Estimated by a model fitted to DFT

[estimated HSE06] cubic BAs (space group #216), N(As)-W(B) associate: binding energy of the complex ((N(As)–W(B))^{•} formed from N(As)^{×} + W(B)^{•}, positive means attraction) = 1.49 eV
[surrogate HSE06] bixbyite In2O3 (space group Ia-3), Ba on In's site next to a vacancy of O: binding energy of the complex ((Ba(In)–Vac(O))^{•} formed from Ba(In)′ + Vac(O)^{••}, positive means attraction) = 1.4 eV
[surrogate HSE06] monoclinic Ga2O3, As(O)-F(O) associate: binding energy of the complex ((As(O)–F(O))^{×} formed from As(O)′ + F(O)^{•}, positive means attraction) = 0.72 eV
[ML-HSE06] theta-Al2O3 (space group C2/m), As on O's site next to Cl on O's site: binding energy of the complex (Fermi energy at mid-gap, positive means attraction) = 0.86 eV